Machine-learning estimates, not calculations

Within estimated r²SCAN+rVV10, an AlTi$_4$N$_3$(0001) (P6$_3$/mmc)/RbO(011) (Immm) stack (remark: this method failed a lab check: work of separation) is found to have a work of separation of 0.62 J/m².

Within estimated r²SCAN+rVV10, a HfGe$_2$(010) (Cmcm)/LuIr$_2$(111) (Fd$\bar{3}$m) stack is found to have a work of separation of 3.92 J/m².